Estimated by a model fitted to DFT

sinoite (Si2N2O), complex of Re substituting for Si and Ti substituting for Si / ML-predicted HSE06 (remark: shallow levels aren't counted) / ε(-1/-2) − E_V 5.37 eV
wurtzite GaN, Hf in place of one Ga atom paired with a N vacancy / ML-estimated HSE06 / pair binding energy for a Fermi level at the valence band's top -1.43 eV